| Formula | Space group | Method | Remark | Result |
|---|---|---|---|---|
| VCr2Pt8 | #12 | ML-r2SCAN meta-GGA | - | states at Fermi level 0.9 per eV per atom |
| PdSeS | #156 | ML-r2SCAN+rVV10 and r2SCAN | - | largest longitudinal e 0.8 C/m² |
| β-Ga2O3(010)/NbIr3 interface | - | ML-r2SCAN with HSE06 band edges | this method failed a lab check | hole barrier 3.5 eV |
| Al0.5Ga0.5As0.3125P0.6875/In0.125Al0.375Ga0.5As on GaAs(001) | - | ML-HSE06 + spin-orbit coupling | - | estimated second layer's gap 1.7 eV |
| BaCuMgF6 | C2 | ML-r2SCAN+U and HSE06 | - | electronic polarisability 9 Å³ per formula unit |
| Tc3AlC | Pm-3m | ML-r2SCAN meta-GGA | - | hydrostatic bulk modulus 276 GPa |
| Ba2Co2Si2N | #2 | ML-r2SCAN meta-GGA | - | longitudinal sound speed 4.3 km/s |
| KTa3O8 | #63 | ML-r2SCAN meta-GGA | - | elastic constant (C66) 29 GPa |